Ca<sub>3</sub>ScCu<sub>8</sub> in R3m / ML-DFT-r2SCAN / interband ε2 (0.75 eV): 57
HgCaTe<sub>2</sub> in Pbcn / ML-r2SCAN+rVV10 shifted to the HSE06 gap / birefringence at long wavelengths: 0.33
amorphous Ir91Si9 oxide / ML-r2SCAN+rVV10 (remark: a learned potential made the glass) / mean bond length: 2.036 Å
RbH<sub>3</sub>PO<sub>3</sub>F in P2<sub>1</sub>/c / ML-r2SCAN+rVV10 and r2SCAN / total infrared intensity: 8822 km/mol